Machine-learning estimates, not calculations

Task: estimate the estimated r²SCAN+rVV10 result for rhombohedral Ti8C5(0001) on a tetragonal AuI(001) substrate (remark: this method failed a lab check: work of separation).
Answer: work of separation 2.08 J/m^2

Task: estimate the estimated r²SCAN+rVV10 result for cubic NiAl(110) on a CsCl-type LiTl(100) substrate.
Answer: work of separation 1.56 J/m^2

Q: What does estimated r²SCAN+rVV10 give for cubic LiBr(100) on an orthorhombic Gd3NbO7(010) substrate?
A: The work of separation is 0.67 J/m^2.

Task: estimate the estimated r²SCAN+rVV10 result for cubic ScAl3(100) on a tetragonal Ta2B(001) substrate.
Answer: work of separation 4.2 J/m^2

Q: What does estimated r²SCAN+rVV10 give for Ag(001) on GeO2(0001) (quartz structure) (remark: this method failed a lab check: a work of adhesion's change between two substrates)?
A: The work of separation is 0.48 J/m^2.

Task: estimate the estimated r²SCAN+rVV10 result for Al3Sc(111) in contact with Mo-terminated MoB2(0001) (remark: this method has passed no lab check, and failed one on pairs that react).
Answer: work of separation 3.92 J/m^2

Task: estimate the estimated r²SCAN+rVV10 result for P-6m2 TaN(11-20) on P4/mmm TaRu(110).
Answer: work of separation 4.4 J/m^2

Q: What does estimated r²SCAN+rVV10 give for AlB2-type ThNi2(10-11) on a rock-salt ThP(100) substrate?
A: The work of separation is 2.14 J/m^2.

Q: What does estimated r²SCAN+rVV10 give for cubic Sr3SnO(100) on a C15 YRh2(110) substrate?
A: The work of separation is 2.16 J/m^2.

Q: What does estimated r²SCAN+rVV10 give for Sn(100) on WSi2(101) (molybdenum disilicide structure) (remark: this method has passed no lab check, and failed one on pairs that react)?
A: The work of separation is 1.66 J/m^2.

Task: estimate the estimated r²SCAN+rVV10 result for P-6m2 TaN(10-10) on P4mm BaTiO3(110) (remark: this method failed a lab check: work of separation).
Answer: work of separation 1.34 J/m^2

Task: estimate the estimated r²SCAN+rVV10 result for monoclinic As2Te3(100) on a rhombohedral InSe(0001) substrate.
Answer: work of separation 0.17 J/m^2

Task: estimate the estimated r²SCAN+rVV10 result for perovskite Ti3AlC(100) on a tetragonal SrS2(112) substrate (remark: this method failed a lab check: work of separation).
Answer: work of separation 2.62 J/m^2

Q: What does estimated r²SCAN+rVV10 give for CoAl(110) in contact with Sn-terminated CaSnO3(010) (remark: this method failed a lab check: a work of adhesion's change between two substrates)?
A: The work of separation is 2.14 J/m^2.

Task: estimate the estimated r²SCAN+rVV10 result for tetragonal ZrAl3(101) on a cubic VH2(111) substrate.
Answer: work of separation 2.26 J/m^2

Q: What does estimated r²SCAN+rVV10 give for Pm-3m YZn(100) on R-3m RbSmO2(10-11) (remark: this method failed a lab check: work of separation)?
A: The work of separation is 0.97 J/m^2.

Q: What does estimated r²SCAN+rVV10 give for P21/c Pt5Se4(001) on P42/nmc ZrO2(001) (remark: this method failed a lab check: work of separation)?
A: The work of separation is 0.51 J/m^2.

Q: What does estimated r²SCAN+rVV10 give for Cu(001) in contact with Ti2N(111) (remark: this method has passed no lab check, and failed one on pairs that react)?
A: The work of separation is 2.85 J/m^2.

Q: What does estimated r²SCAN+rVV10 give for R-3m PtCoO2(11-20) on I4/mcm Ta2B(101)?
A: The work of separation is 4.39 J/m^2.

Task: estimate the estimated r²SCAN+rVV10 result for TiAl(101) in contact with Nb2C(01−12) (remark: this method has passed no lab check, and failed one on pairs that react).
Answer: work of separation 3.31 J/m^2

Task: estimate the estimated r²SCAN+rVV10 result for orthorhombic Ag2BaSnS4(001) on a tetragonal HgI2(001) substrate.
Answer: work of separation 0.23 J/m^2

Q: What does estimated r²SCAN+rVV10 give for P4/nmm SnO(001) on Immm Rb2PtS2(001)?
A: The work of separation is 0.29 J/m^2.

Q: What does estimated r²SCAN+rVV10 give for cubic ZnAl2O4(110) on a cubic TiPtGe(110) substrate?
A: The work of separation is 2.25 J/m^2.

Q: What does estimated r²SCAN+rVV10 give for orthorhombic IrGe(001) on a hexagonal NiSb(10-10) substrate?
A: The work of separation is 1.67 J/m^2.

Task: estimate the estimated r²SCAN+rVV10 result for P4/mbm V3B2(100) on F-43m AlAs(110) (remark: this method failed a lab check: work of separation).
Answer: work of separation 3.32 J/m^2

Task: estimate the estimated r²SCAN+rVV10 result for orthorhombic Ca3SiO(100) on a cubic MgSe2(110) substrate.
Answer: work of separation 2.37 J/m^2

Q: What does estimated r²SCAN+rVV10 give for hexagonal TiSe(10-10) on a cubic ZrRh3(100) substrate?
A: The work of separation is 3.01 J/m^2.

Task: estimate the estimated r²SCAN+rVV10 result for ferroelectric orthorhombic ZrO2(100) on a tetragonal K2PdCl4(001) substrate.
Answer: work of separation 0.26 J/m^2

Q: What does estimated r²SCAN+rVV10 give for Pd(001) on Pd2Si(10−11) (Fe2P structure) (remark: this method has passed no lab check, and failed one on pairs that react)?
A: The work of separation is 3.49 J/m^2.

Q: What does estimated r²SCAN+rVV10 give for orthorhombic HfSi(210) on a cubic YbHg(110) substrate?
A: The work of separation is 2.06 J/m^2.

Task: estimate the estimated r²SCAN+rVV10 result for cubic ScPt(110) on a tetragonal BAsO4(100) substrate (remark: this method failed a lab check: work of separation).
Answer: work of separation 2.8 J/m^2

Task: estimate the estimated r²SCAN+rVV10 result for orthorhombic Nb2B3(010) on a δ-ZnCl2(110) substrate (remark: this method failed a lab check: work of separation).
Answer: work of separation 1.42 J/m^2